Machine-learning estimates, not calculations

At the ML-predicted HSE06 level, Sc on Be's site next to a vacancy of O in wurtzite BeO (space group P63mc) (remark: shallow levels aren't counted) shows a E(-2/-3) − E_VBM of 8.3 eV. At the ML-HSE06 level, the 1NN complex of C substituting for Ge with the Cr interstitial in diamond-cubic Ge (space group Fd-3m) shows a binding energy (positive if they attract) (between neutral defects) of 0.4 eV. At the ML-HSE06 level, an interstitial C atom with Ca substituting for Hf as its nearest neighbour in monoclinic HfO2 (space group P21/c) (remark: shallow levels aren't counted) shows a position of the -1/-2 level above the VBM of 3.62 eV. According to ML-estimated HSE06, the nearest-neighbour configuration of substitutional As on the C site and the Mn interstitial in 4H-SiC has a complex binding energy, As_C(+1) + Mn_i(+2) → As_C–Mn_i(+3) of -0.85 eV. According to surrogate HSE06, a nearest-neighbor pair of a Li atom at an interstitial site and Mn in place of one Al atom in wurtzite AlN has a binding energy (positive if they attract) (Mn_Al(+2) + Li_i(+1) → Mn_Al–Li_i(+3)) of -1.07 eV. According to ML-HSE06, Be migration by the vacancy mechanism in ZnTe (space group F-43m) (zinc-blende, on Zn's site, paired with a vacancy of Zn, charge -2) has a migration barrier of 1.5 eV. At the ML-estimated HSE06 level, mobile interstitial Hf with charge +2 in silicon shows a long-range migration barrier of 1.97 eV. At the ML-HSE06 level, Zr occupying one Ga site adjacent to a single La atom replacing Ga in wurtzite GaN shows an association energy for La_Ga(0) + Zr_Ga(+1) → La_Ga–Zr_Ga(+1) of 0.11 eV. According to ML-HSE06, As occupying one Zr site directly beside the O interstitial in monoclinic ZrO2 has a fixed-charge binding energy for As_Zr(+1) + O_i(0) → As_Zr–O_i(+1) of 0.24 eV. At the surrogate HSE06 level, a single W atom replacing In with a single P atom replacing In as its nearest neighbour in zinc-blende InP (remark: shallow levels aren't counted) shows a +2/+1 ionization level above the VBM of 0.82 eV. At the ML-HSE06 level, a fluorine atom occupying a nitrogen site paired with a C_i interstitial in bulk hexagonal BN shows an association energy for F_N(+2) + C_i(0) → F_N–C_i(+2) of 1.93 eV. At the ML-estimated HSE06 level, a K_i interstitial beside the O vacancy in α-quartz SiO2 shows a binding energy (positive if they attract) (between neutral defects) of 1.57 eV. According to estimated HSE06, Ti in place of one In atom beside substitutional Mg on the In sublattice in InGaZnO4 (space group P2/m) (an ordered alloy) has a binding energy for all-neutral constituents of 2.91 eV. According to surrogate HSE06, the Fe_Zr-Li_Hf pair in HfZrO4 (space group Pc) (an ordered alloy) has a binding energy (attraction positive) for Fe_Zr(0) + Li_Hf(0) → Fe_Zr–Li_Hf(0) of 0.68 eV. At the surrogate r2SCAN level, the +1 state of Re_i in zinc-blende ZnSe shows a diffusion barrier of 1.08 eV. At the estimated HSE06 level, a nearest-neighbor pair of a Ni atom at an interstitial site and a F interstitial in bixbyite Sc2O3 shows a complex binding energy, F_i(-1) + Ni_i(+2) → F_i–Ni_i(+1) of 0.91 eV.